Source of all values: a machine-learned model estimating the named method's output, not calculations or measurements. Some random noise has been added.

This section concerns the Tl(0001)/lithium niobate-type LiTaO3(10-10) stack with a sheet density of 9.9e14 F atoms per cm² between the layers (remark: this method failed a lab check: a work of adhesion's change between two substrates), whose relaxed separation energy per unit area in ML-r2SCAN+rVV10 is 0.8 J/m².
We report the ML-HSE06 association energy (energy released on pairing, with all species neutral) for Ca on the Ge sublattice in the first coordination shell of the W-on-Si substitution in SiGe, ordered as zinc blende (the real alloy is random) as about 2.6 eV.
Method: ML-HSE06; property: neutral binding energy (referenced to the two isolated neutral defects, positive if pairing is favoured); structure: GaN containing the Na_i defect and the C_N substitutional defect as nearest neighbours; value: 2.99 eV.
Result for a single Ca atom replacing Ge directly beside substitutional Li on the Ge site in germanium, ML-HSE06 level, defect-pair binding energy (all species neutral, positive for attraction): 2.4 eV.
If you need the relaxed separation energy per unit area for the Ag(111)-on-SrO(001) (rock salt structure) interface carrying S at a dose of 1.1e15 cm^-2 (remark: not checked against measurements), ML-r2SCAN gives 0.5 J/m2.
Turning to the W(110)/rock salt-type TaN(001) boundary decorated with 9.4 S atoms per square nanometre (remark: not checked against measurements), the ML-r2SCAN relaxed work of separation amounts to 1.01 J/m².
The short answer is that the ML-HSE06 binding energy (cost of moving the two defects far apart, all species neutral) for α-Al2O3 with an interstitial Zr atom sitting right next to As on the Al sublattice is about 4.4 eV.
Modelling the Mn interstitial at an interface site in the amorphous Hf2La2O7/Si(001) stack (remark: an idealized interface; a learned potential made the glass) with ML-r2SCAN, one finds that the solute segregation energy (energy with the dopant at its preferred interface site less that with it in the semiconductor) is about -0.07 eV.
For reference, the ML-HSE06 binding energy (drop in energy from two distant neutral defects to one neutral pair) for one Ag atom in an interstitial position paired with the Ga_In substitutional defect at nearest-neighbour distance in zinc-blende InP is 0.03 eV.
For reference, the ML-HSE06 interstitial binding energy (relative to the existing neutral cluster and a distant neutral interstitial, positive if bound) for the defect in Si (Fd-3m) made by adding Fe at an interstitial site to the Se2V complex is about 2.6 eV.
When Si (Fd-3m) containing one O atom in an interstitial position attached to a monovacancy with three As substituted in its first shell (remark: all defects neutral) is treated with ML-HSE06, the binding energy of the added interstitial is about 1.1 eV.
As for an interstitial Sc atom where YGe meets Si(111) (remark: an idealized interface), the interfacial dopant segregation energy with ML-r2SCAN comes out at -1.4 eV.
